Rough figures, taken from calculations and perturbed at random.

For the Mo Σ7(123) GB with a tight-site vacancy in a 2-fold supercell, the approximate r²SCAN (Ansatz, on a learned potential's structure, mesh ang: 32) mean segregation energy ΔE<sub>seg</sub> per point defect is about -1.8 eV.
Property: ΔE<sub>seg</sub> (GaP bulk → interface); system: Li (interstitial) at the boundary between the GaP layer and the underlying Si(001) (1.69×10¹⁴ per cm²); approximate HSE06 hybrid DFT value: about -0.4 eV.
Approximate HSE06 hybrid DFT puts the E<sub>bind</sub> for neutral pair from neutral constituents (energy cost of separating the pair) for As on Si's site next to interstitial C in diamond cubic Si (Fd-3m) at 0.47 eV.
Within the approximate HSE06 hybrid DFT approximation, the E<sub>bind</sub> for neutral pair from neutral constituents (energy cost of separating the pair) for the As-Ge pair (As<sub>C</sub>–Ge<sub>C</sub>) in diamond (C) takes the value -2.1 eV.
With approximate r²SCAN+rVV10 with HSE06 band edges, the conduction band lineup (TeO<sub>2</sub> measured from CaO<sub>2</sub>) for the P4<sub>1</sub>2<sub>1</sub>2 TeO<sub>2</sub>(101)/I4/mmm CaO<sub>2</sub>(001) heterojunction is -2.39 eV.
The approximate r2SCAN meta-GGA result for the upper-bound estimate of the three-dimensional migration energy barrier of C diffusing interstitially in orthorhombic NiSi (Pnma) is 0.8 eV.
If you need the transition level ε(0/2−) measured from the VBM for the C-O pair (C<sub>N</sub>–O<sub>N</sub>) in sinoite (Si<sub>2</sub>N<sub>2</sub>O) (remark: C_N–O_N(0) has rearranged away from the named sites), approximate HSE06 hybrid DFT gives 5.04 eV.
